- Tl(0001)/GaN(11−20) (wurtzite type) interface: ML-r2SCAN+rVV10 with HSE06 band edges electron barrier 1.12 eV
- La(111)/LaAlO3(10−14) (rhombohedral perovskite type) interface: ML-r2SCAN+rVV10 with HSE06 band edges electron barrier 0.87 eV
- Pt(001)/Y2O3(110) (bixbyite type) interface: ML-r2SCAN+rVV10 with HSE06 band edges electron barrier 2.96 eV
- Cu(111) on CaCO3(10−14) (calcite structure): ML-r2SCAN+rVV10 with HSE06 band edges electron barrier 3.73 eV
- Bi(0001) on MgTiO3(10−14) (ilmenite structure): ML-r2SCAN+rVV10 with HSE06 band edges electron barrier 1.21 eV
- Au(001)/Ta2O5(111) (B-type pentoxide type) interface: ML-r2SCAN+rVV10 with HSE06 band edges electron barrier 1.50 eV
- Pt(001)/LaInO3(001) (orthorhombic perovskite type) interface: ML-r2SCAN+rVV10 with HSE06 band edges electron barrier 2.11 eV
- Ag(001)/La2SiO5(−101) (X1 oxyorthosilicate type) interface: ML-r2SCAN+rVV10 with HSE06 band edges electron barrier 2.81 eV
- Sn(100) on C(110) (diamond structure): ML-r2SCAN+rVV10 with HSE06 band edges electron barrier 4.15 eV
- Ba(110) on Y2Si2O7(110) (thortveitite structure): ML-r2SCAN+rVV10 with HSE06 band edges electron barrier 1.14 eV
- Tl(0001)/Sc2Si2O7(110) (thortveitite type) interface: ML-r2SCAN+rVV10 with HSE06 band edges electron barrier 1.53 eV
- Ta(110)/MgCO3(10−14) (calcite type) interface: ML-r2SCAN+rVV10 with HSE06 band edges electron barrier 2.25 eV